Values estimated by a neural network for materials that may not exist (not calculations).

According to ML-r²SCAN+U, NdTiO3 (Pnma) (remark: 4f levels left out) has a ∂E$_{g}$/∂p of -15 meV/GPa.